Properties predicted by machine learning for known or invented materials:

We ran ML-HSE06+SOC on the Al$_{0.1875}$Ga$_{0.8125}$As/In$_{0.25}$Al$_{0.75}$As interface (substrate: In$_{0.375}$Al$_{0.625}$As(110)) (remark: this method failed a lab check) and found that its hole barrier from the first layer into the second is 0.37 eV.

When ZnO/Al0.25Ga0.75N on AlN(0001) is calculated with ML-HSE06+SOC (remark: this method failed a lab check), the hole barrier from the first layer into the second is 0.32 eV.

We ran ML-HSE06+SOC on the Si$_{0.21875}$Ge$_{0.78125}$/Si$_{0.9375}$Ge$_{0.0625}$ interface (substrate: Si(001)) (remark: this method failed a lab check) and found that its hole barrier from the first layer into the second is 0.76 eV.

When the Si$_{0.34375}$Ge$_{0.65625}$/Si$_{0.125}$Ge$_{0.875}$ interface (substrate: Si$_{0.75}$Ge$_{0.25}$(001)) is calculated with ML-HSE06+SOC (remark: this method failed a lab check), the hole barrier from the first layer into the second is -0.23 eV.

We ran ML-HSE06+SOC on the In$_{0.6875}$Al$_{0.3125}$Sb/In$_{0.4375}$Al$_{0.5625}$As$_{0.625}$Sb$_{0.375}$ interface (substrate: GaSb(001)) (remark: this method failed a lab check) and found that its hole barrier from the first layer into the second is 0.61 eV.

When the InAs$_{0.3125}$P$_{0.6875}$/Al$_{0.5}$Ga$_{0.5}$As$_{0.125}$P$_{0.875}$ interface (substrate: GaAs(001)) is calculated with ML-HSE06+SOC (remark: this method failed a lab check), the hole barrier from the first layer into the second is 0.48 eV.

We ran ML-HSE06+SOC on the In$_{0.8125}$Al$_{0.1875}$As/In$_{0.625}$Al$_{0.25}$Ga$_{0.125}$As$_{0.5}$P$_{0.5}$ interface (substrate: GaAs$_{0.0625}$Sb$_{0.9375}$(001)) (remark: this method failed a lab check) and found that its hole barrier from the first layer into the second is 0.05 eV.

When the Al$_{0.9375}$Ga$_{0.0625}$Sb/GaSb interface (substrate: InAs(110)) is calculated with ML-HSE06+SOC (remark: this method failed a lab check), the hole barrier from the first layer into the second is -0.40 eV.

When In0.3125Ga0.6875As/In0.125Al0.875As on InP(001) is calculated with ML-HSE06+SOC (remark: this method failed a lab check), the hole barrier from the first layer into the second is 0.42 eV.

We ran ML-HSE06+SOC on the Si$_{0.15625}$Ge$_{0.84375}$/Ge$_{0.9375}$Sn$_{0.0625}$ interface (substrate: Si$_{0.75}$Ge$_{0.25}$(001)) (remark: this method failed a lab check) and found that its hole barrier from the first layer into the second is -0.31 eV.

We ran ML-HSE06+SOC on the AlAs$_{0.375}$P$_{0.625}$/GaAs interface (substrate: In$_{0.125}$Ga$_{0.875}$P(001)) (remark: this method failed a lab check) and found that its hole barrier from the first layer into the second is -1.00 eV.

We ran ML-HSE06+SOC on GaSb/Al0.6875Ga0.3125As0.125Sb0.875 on In0.3375Al0.6625As(110) (remark: this method failed a lab check) and found that its hole barrier from the first layer into the second is 0.42 eV.

We ran ML-HSE06+SOC on In0.0625Al0.9375P/AlAs0.1875Sb0.8125 on AlP(110) (remark: this method failed a lab check) and found that its hole barrier from the first layer into the second is -1.72 eV.

When the In$_{0.125}$Al$_{0.875}$As$_{0.375}$P$_{0.625}$/Cd$_{0.0625}$Mg$_{0.9375}$S$_{0.75}$Se$_{0.25}$ interface (substrate: GaP(001)) is calculated with ML-HSE06+SOC (remark: this method failed a lab check), the hole barrier from the first layer into the second is 1.52 eV.

When the Si$_{0.125}$Ge$_{0.875}$/In$_{0.6875}$Al$_{0.3125}$As interface (substrate: GaAs(001)) is calculated with ML-HSE06+SOC (remark: this method failed a lab check), the hole barrier from the first layer into the second is 0.41 eV.

We ran ML-HSE06+SOC on the In$_{0.3125}$Ga$_{0.6875}$As$_{0.1875}$Sb$_{0.8125}$/AlAs$_{0.125}$Sb$_{0.875}$ interface (substrate: InAs(110)) (remark: this method failed a lab check) and found that its hole barrier from the first layer into the second is 0.49 eV.